According to ML-r2SCAN+rVV10 with HSE06 band edges, Ru(11-20)/single-layer PtTe2 (remark: this method failed a lab check) has a barrier height Φ_Bn of 1.21 eV. According to ML-r2SCAN+rVV10 with HSE06 band edges, TaC(100)/single-layer WSSe (Se side down) (remark: this method failed a lab check) has a barrier height Φ_Bn of 0.45 eV.